Surrogate-model predictions

With ML-HSE06, we obtain for the Cd_Al substitutional defect with one H atom in an interstitial position as its nearest neighbour in alpha-Al2O3 (R-3c) a binding energy evaluated at the conduction band's bottom of -0.1 eV. Calculations on magnesium replacing an aluminum atom paired with antimony on the aluminum site in wurtzite AlN (P63mc) with ML-estimated HSE06 yield a binding energy of the pair in charge state +1 of 1.07 eV. With estimated HSE06, we obtain for a N atom at an interstitial site beside Ga at a Zr site in monoclinic ZrO2 a stabilization energy of the pair in Ga_Zr(-1) + N_i(+1) → Ga_Zr–N_i(0) of 1.08 eV. Calculations on a single N interstitial immediately neighbouring a single B atom replacing Si in zinc-blende SiGe (an ordered alloy) with ML-HSE06 yield a binding energy (positive if they attract) (Fermi level at the valence band's top) of 0.94 eV. Calculations on a P atom occupying a Ga site paired with Zn on the Ga site in zinc-blende GaAs with ML-HSE06 yield a binding energy of the pair in charge state -1 of 0.12 eV. With surrogate HSE06, we obtain for the Cd-on-Mg substitution immediately neighbouring I on the O sublattice in periclase (MgO) a complex binding energy for total charge +1 of 0.29 eV. With surrogate HSE06, we obtain for a complex of substitutional Cu on the Si sublattice and a Pd atom occupying a Si site in diamond cubic Si a neutral binding energy of 1.7 eV. Calculations on Be on Al's site next to C on La's site in rhombohedral LaAlO3 with estimated HSE06 yield a binding energy (positive if they attract) (between neutral defects) of 3.66 eV. With ML-estimated HSE06, we obtain for a complex of Sc substituting for Hf and N at a site normally held by O at nearest-neighbour separation in ferroelectric orthorhombic HfO2 a pair binding energy at total charge +2 of 0.98 eV. Calculations on a nearest-neighbor pair of a Be_i interstitial and boron in place of one carbon atom in diamond with ML-estimated HSE06 yield a binding energy of the +1 complex of 1.59 eV. Calculations on Cl on P's site next to interstitial Li in zinc-blende GaP (F-43m) with ML-estimated HSE06 yield a binding energy of the neutral pair of 0.26 eV. With ML-estimated HSE06, we obtain for the 1NN complex of As on the In sublattice with substitutional Cu on the In site in zinc-blende InP an energy released by the reaction As_In(+2) + Cu_In(-1) → As_In–Cu_In(+1) of 0.77 eV. With surrogate HSE06, we obtain for a complex of one Re atom in place of a host Zr atom and substitutional Se on the O site at nearest-neighbour separation in Hf0.5Zr0.5O2 in hafnia's polar orthorhombic form, with Hf and Zr in alternate (001) planes a binding energy (positive if they attract) (Re_Zr(+3) + Se_O(0) → Re_Zr–Se_O(+3)) of 0.77 eV. Calculations on a complex of beryllium in place of one gallium atom and iodine substituting for oxygen in β-Ga2O3 with surrogate HSE06 yield a binding energy (attraction positive) for Be_Ga(0) + I_O(+1) → Be_Ga–I_O(+1) of 1.59 eV. With surrogate HSE06, we obtain for substitutional Hf on the Ga site and the Ga interstitial side by side in wurtzite GaN a binding energy when E_F lies at the conduction band's bottom of 0.65 eV. With ML-estimated HSE06, we obtain for zinc substituting for molybdenum paired with an extra, interstitial potassium atom in 2H-MoS2 a defect-pair binding energy for Zn_Mo(-3) + K_i(+1) → Zn_Mo–K_i(-2) of 1.39 eV. With ML-predicted HSE06, we obtain for Zr on Ge's site next to interstitial N in α-quartz GeO2 (P3121) a binding energy evaluated at mid-gap of 0.55 eV. Calculations on Li at an interstitial site as a nearest neighbour of Na at an interstitial site in orthorhombic Si2N2O with ML-estimated HSE06 yield a binding energy in the neutral charge state of 3.11 eV. With ML-HSE06, we obtain for O on the N site beside Hf on the B site in zinc-blende BN a binding energy for Hf_B(-1) + O_N(-1) → Hf_B–O_N(-2) of 3.32 eV. Calculations on a defect pair of Si-site Cr and C-site vanadium in 4H-silicon carbide (No. 186) with ML-HSE yield a binding energy (positive if they attract) (Cr_Si(+1) + vanadium_C(+2) → Cr_Si–vanadium_C(+3)) of 0.78 eV. Calculations on a nearest-neighbor pair of Zn replacing a Si atom and an O atom occupying a Si site in hafnon, HfSiO4 with ML-predicted HSE06 yield an energy gain upon O_Si(-4) + Zn_Si(-2) → O_Si–Zn_Si(-6) of -1.87 eV. Calculations on a Mn atom occupying a Ca site beside substitutional Mg on the Ca sublattice in CaF2 (Fm-3m) with ML-HSE06 yield a binding energy, neutral complex from neutral partners of 0.14 eV. With ML-HSE06, we obtain for Y on Zn's site next to a vacancy of Zn in zinc-blende ZnSe a binding energy, neutral complex from neutral partners of 2.49 eV. With ML-estimated HSE06, we obtain for the C_i defect adjacent to Be at a site normally held by Zn in wurtzite ZnO (P63mc) a binding energy for E_F pinned at mid-gap of 1.11 eV. With ML-HSE06, we obtain for interstitial F directly beside substitutional As on the Cd site in zinc-blende CdTe (F-43m) a neutral complex dissociation energy of 1.52 eV. Calculations on one Ca atom in place of a host Cu atom adjacent to the Y-on-Cu substitution in Cu2O (Pn-3m) with estimated HSE06 yield a neutral binding energy of 0.51 eV. With estimated HSE06, we obtain for the Si_O-Cu_i pair in rutile SnO2 (P42/mnm) a binding energy (Fermi level at the conduction band's bottom) of 1.29 eV. With estimated HSE06, we obtain for Zr at an O site beside Cd in place of one Si atom in zircon, ZrSiO4 a binding energy for all-neutral constituents of 7.95 eV. Calculations on the Hf_Zn-Sn_Zn pair in InGaZnO4 (P2/m) (an ordered alloy) with ML-HSE06 yield a pair binding energy (Hf_Zn(+2) + Sn_Zn(+1) + e⁻ → Hf_Zn–Sn_Zn(+2)) of -0.17 eV. Calculations on substitutional Be on the Si site immediately neighbouring K at an interstitial site in α-quartz SiO2 with ML-HSE06 yield a fixed-charge binding energy (q = -1) of 2.84 eV. With estimated HSE06, we obtain for the La_Sc-Be_i pair in bixbyite Sc2O3 an energy gain upon La_Sc(0) + Be_i(0) → La_Sc–Be_i(0) of 0.38 eV. Calculations on bromine at an arsenic site next to silicon replacing an indium atom in CuAu-I ordered InGaAs2 (an ordered alloy) with ML-estimated HSE06 yield a binding energy (Fermi level at the valence band's top) of -0.84 eV.